Estimated by a model fitted to DFT

{"formula": "alpha-SnO", "sg": "P4/nmm", "case": "substitutional Br on the O site complexed with substitutional Y on the Sn site", "xc": "ML-HSE06", "binding energy of the complex for neutral defects (> 0 is attractive) [eV]": -0.25}
{"formula": "CdTe", "case": "interstitial Mn (Mn_i) diffusion, charge state +1", "xc": "ML-HSE06", "migration barrier [eV]": 0.39}
{"formula": "GaN", "case": "substitutional Cl on the N site complexed with a Ga self-interstitial", "xc": "surrogate HSE06", "remark": "shallow levels aren't counted", "transition level ε(+/0) measured from the VBM [eV]": 3.14}
{"formula": "ZnGaInO4", "sg": "P2/m", "case": "substitutional Cd on the Zn site complexed with substitutional Re on the Zn site, ordered arrangement of the alloy atoms", "xc": "estimated HSE06", "remark": "shallow levels aren't counted", "transition level ε(2+/+) measured from the VBM [eV]": 2.63}
{"formula": "rutile SnO2", "sg": "P4_2/mnm", "case": "substitutional Nb on the Sn site complexed with substitutional Si on the Sn site", "xc": "estimated HSE06", "binding energy of the complex for (Nb_Sn–Si_Sn)^{2+} from Nb_Sn^{+} + Si_Sn^{+} (> 0 is attractive) [eV]": -0.03}
{"formula": "InP", "case": "substitutional F on the P site complexed with the P vacancy", "xc": "ML-HSE06", "remark": "shallow levels aren't counted", "transition level ε(0/−) measured from the VBM [eV]": 1.23}
{"formula": "HfO2", "sg": "Pca2_1", "case": "substitutional P on the O site complexed with substitutional W on the Hf site", "xc": "surrogate HSE06", "remark": "shallow levels aren't counted", "transition level ε(2−/3−) measured from the VBM [eV]": 5.19}
{"formula": "rutile GeO2", "sg": "P42/mnm", "case": "Ca on Ge's site next to Mn on Ge's site", "xc": "ML-estimated HSE06", "binding energy of the complex for (Ca_Ge–Mn_Ge)^{2+} from Ca_Ge^{0} + Mn_Ge^{2+} (> 0 is attractive) [eV]": 0.92}
{"formula": "4H-SiC", "sg": "P63mc", "case": "Ga on Si's site next to interstitial N", "xc": "ML-HSE06", "remark": "shallow levels aren't counted", "transition level ε(0/−) measured from the VBM [eV]": 1.75}
{"formula": "cubic Sc2O3", "sg": "Ia-3", "case": "substitutional Ga on the Sc site complexed with substitutional Hf on the Sc site", "xc": "surrogate HSE06", "binding energy of the complex for (Ga_Sc–Hf_Sc)^{3-} from Ga_Sc^{2-} + Hf_Sc^{-} (> 0 is attractive) [eV]": 0.02}
{"formula": "bixbyite In2O3", "case": "substitutional Mo on the In site complexed with interstitial H", "xc": "surrogate HSE06", "remark": "shallow levels aren't counted", "transition level ε(3+/2+) measured from the VBM [eV]": 1.98}
{"formula": "Y2O3", "sg": "Ia-3", "case": "Si migration by the vacancy mechanism, bixbyite, on O's site, paired with a vacancy of O, charge -2", "xc": "estimated r2SCAN", "migration barrier [eV]": 3.07}
{"formula": "monoclinic ZrO2", "sg": "P2_1/c", "case": "substitutional Ba on the Zr site complexed with substitutional W on the Zr site", "xc": "ML-predicted HSE06", "binding energy of the complex for (Ba_Zr–W_Zr)^{-} from Ba_Zr^{2-} + W_Zr^{+} (> 0 is attractive) [eV]": 0.7}
{"formula": "hexagonal BN", "sg": "P6_3/mmc", "case": "interstitial Cr (Cr_i) diffusion, charge state 0", "xc": "ML-estimated r2SCAN", "migration barrier [eV]": 0.18}
{"formula": "diamond cubic Si", "sg": "Fd-3m", "case": "Al on Si's site next to a vacancy of Si", "xc": "ML-HSE06", "binding energy of the complex for (Al_Si–V_Si)^{-} from Al_Si^{-} + V_Si^{0} (> 0 is attractive) [eV]": 1.2}
{"formula": "ZrSiO4", "sg": "I41/amd", "case": "As on O's site next to Sb on Zr's site", "xc": "surrogate HSE06", "binding energy of the complex for neutral defects (> 0 is attractive) [eV]": 2.9}